Estimates, from a fitted model

Columns: ML-estimated E_g [electron volts]; ML-estimated ΔH_f [eV/atom]; ML-estimated static dielectric constant
AgAl3Te5 | 2.30 -0.54 9.3
K0.9Rb0.1CdCO3F | 5.21 -1.9 12.2
Ba5Ga2Se7.92S0.08 | 2.46 -1.8 12.7
BaS0.01Se2.99 | 1.65 -1.2 13.4
AgBi0.7Sb0.3Se2 | 0.43 -0.26 90
La3As0.95P0.05S5Br2 | 2.86 -1.9 13.9
As0.4Te2V1.6O9 | 2.35 -1.7 21.9
AgCdPS4 | 2.71 -0.47 10.1
K3CsMo2O8 | 4.66 -2.2 6.8
CaRbCl3 | 7.86 -2.6 7.1
La4CeYS9 | 1.55 -2.4 21.0
Bi0.1B2.9Pb3NO10 | 3.28 -1.7 17.4
RbCl0.8F0.2 | 8.24 -2.3 5.3
V2BaRb2Se11 | 1.27 -0.9 10.9
NaNdGa4Se5.6S2.4 | 2.62 -1.1 11.5
KBa2PbO4Cl | 3.14 -2.1 13.6
YAgSe2 | 1.86 -1.4 15.1
SrC0.01Cl1.99 | 7.41 -2.9 7.2
AgNbV2O8 | 2.08 -2.2 21.8
SiPPt0.92Pd0.08 | 0.76 -0.59 22.4
ScAgS0.12O1.88 | 3.67 -2.5 13.0
CeLiO2 | 2.79 -3.2 20.1
Al0.97Y0.03H3 | 4.10 -0.04 12.8
Y4SbS9As | 1.88 -1.6 18.5